Surrogate-model predictions for possibly hypothetical materials (not simulated directly)

At the ML-r2SCAN+rVV10 level, AlInAs2(112) [P-4m2] [zincblende (110)] deposited on BaTiF6(11-20) [R-3m] (remark: this method failed a lab check) shows an ideal work of separation of 0.43 J m-2.